Neural-network predictions for real and hypothetical materials:

titanium-antimony-tellurium glass (50 at.% Ti, 23 at.% Sb and 27 at.% Te); ML-r2SCAN+rVV10 (remark: a learned potential made the glass); dens.: 5.55 g/cm3
MgIrCo4Al2 (P4/mmm), (111) surface plane; ML-PBEsol; work function: 4.31 eV
AgRh4Ga6 (I-42m); ML-r²SCAN; estimated VBM–CBM gap: 0.00 eV
Zn2SnN2 (P-3m1); ML-r²SCAN; intrinsic resistivity at 300 K: 42.2 uOhm cm
Au3Ta gate on HfO2; ML-r²SCAN (remark: a learned potential made the glass; this method failed a lab check); effective workfunction Φ_eff: 4.39 eV
Li2S2O5 (P31), (10-11) surface plane; ML-r2SCAN+D4; ionization potential (IP): 6.24 eV
TmYO2BrCl (P3m1); ML-r²SCAN; optical dielectric constant calculated with r2SCAN: 3.66
Rh5B4 (P63/mmc), (10-10) surface plane; ML-RPBE; DFT-RPBE adsorption energy E_ads of N: -0.08 eV
HfRuB4 (Cmmm); ML-r²SCAN (remark: without LO-TO splitting); highest-frequency Γ mode without LO–TO splitting: 911 1/cm
Tl2S3 (Cc), temperature: 300; ML-r²SCAN; isotopically pure average lattice thermal conductivity at 300 K (r2SCAN, BTE): 0.35 W/(m K)
amorphous C60Zr30Ta10 oxide; ML-r2SCAN+rVV10 (remark: a learned potential made the glass); formation energy per atom (E_form): -2.71 eV per atom
crystalline Ti3PdC4 gate on Al2O3, with 7 interfacial O atoms per nm²; ML-r²SCAN (remark: a learned potential made the glass); unrelaxed interfacial separation energy per unit area: 2.14 J m-2
NbPt2 (Immm); ML-PBEsol; intrinsic resistivity at 300 K: 11.5 uOhm cm
MgHfIrIn (P1); ML-r²SCAN; formation energy per atom: -0.58 eV per atom
tantalum-selenium-sulfur glass (36 at.% Ta, 52 at.% Se and 12 at.% S); ML-r2SCAN+rVV10 (remark: a learned potential made the glass); dens.: 7.96 g/cm3
RbAsO2F2 (Pnma), (001) surface; ML-PBEsol; ionization potential (IP): 7.37 eV